Approximate values from a learned model (not simulated directly)

When the (001) surface of ThTeS (P4̄2₁m) (from the bulk band edges) is calculated with ML-HSE06 hybrid DFT, the ionization potential (IP) is 5.8 eV.
When the (110) surface of GaMnBr₅ (Cmcm) (from the bulk band edges) is calculated with ML-HSE06 hybrid DFT, the ionization potential (IP) is 7.6 eV.